Estimated by a model fitted to DFT

When the complex formed by a F atom occupying a C lattice site and a vanadium atom occupying a C lattice site in 4H-carborundum (P6₃mc) is calculated with ML-DFT-HSE06, the association energy (isolated defects minus complex) for F_C (q = +3) + vanadium_C (q = +1) → (F_C-vanadium_C) (q = +4) is -0.57 eV.